ML-r²SCAN+D3 predicts that amorphous Ge37Ga9Si7Te47 (remark: a learned potential made the glass) has an E_form of 0.01 eV/atom.
ML-r²SCAN+D3 predicts that amorphous S₄₉Se₃₃As₁₀Si₈ (remark: a learned potential made the glass) has an E_form of -0.09 eV/atom.
ML-r²SCAN gives amorphous SiO₂-Al₂O₃-Y₂O₃ (22.4 mol% Al₂O₃ and 13.6 mol% Y₂O₃, balance SiO₂) (remark: a learned potential made the glass) an E_form of -3.16 eV/atom.
ML-r²SCAN predicts that amorphous MgO-Sc₂O₃-TeO₂ (31.8 mol% TeO₂ and 17.6 mol% Sc₂O₃, balance MgO) (remark: a learned potential made the glass) has an E_form of -2.63 eV/atom.
ML-r²SCAN+D3 gives amorphous Se₄₁Ge₂₉As₁₉Si₁₁ (remark: a learned potential made the glass) an E_form of -0.11 eV/atom.
ML-r²SCAN gives amorphous Si60Ni40 oxynitride with 27% N (remark: a learned potential made the glass) an E_form of -2.11 eV/atom.
ML-r²SCAN predicts that amorphous Ta₀.₄₄Si₀.₃₈Y₀.₁₈O₁.₄₇N₀.₄₄ (remark: a learned potential made the glass) has an E_form of -2.59 eV/atom.
ML-r²SCAN gives amorphous Al₂O₃-SrO (27.6 mol% SrO, balance Al₂O₃) (remark: a learned potential made the glass) an E_form of -3.17 eV/atom.
ML-r²SCAN predicts that amorphous Si0.88Ti0.12Ox (remark: a learned potential made the glass) has an E_form of -2.94 eV/atom.
ML-r²SCAN+D3 predicts that amorphous As₄₀Te₄₀Ge₁₁S₉ (remark: a learned potential made the glass) has an E_form of 0.07 eV/atom.
ML-r²SCAN predicts that amorphous Si78La22 oxynitride with 22% N (remark: a learned potential made the glass) has an E_form of -2.63 eV/atom.
ML-r²SCAN gives amorphous Al₀.₅Si₀.₂₆La₀.₂₄O₁.₄₄N₀.₁₃ (remark: a learned potential made the glass) an E_form of -3.07 eV/atom.
ML-r²SCAN predicts that amorphous Sb78La22 oxide (remark: a learned potential made the glass) has an E_form of -2.13 eV/atom.
ML-r²SCAN gives amorphous Al62La20Sc9As9 oxide (remark: a learned potential made the glass) an E_form of -3.22 eV/atom.
ML-r²SCAN+D3 gives amorphous S₄₆As₂₈Te₂₆ (remark: a learned potential made the glass) an E_form of 0.01 eV/atom.
ML-r²SCAN predicts that amorphous SiO₂-Al₂O₃-SrO (18.3 mol% Al₂O₃ and 7.1 mol% SrO, balance SiO₂) (remark: a learned potential made the glass) has an E_form of -3.00 eV/atom.